Estimates, from a fitted model

Note that the room-temperature ML-estimated band gap of C8Cl7N0.92Nb0.08O6 (#11) is 3.6 electron volts.
Note that the room-temperature ML-estimated band gap of Rb3Yb7H4O14 is 4.6 electron volts.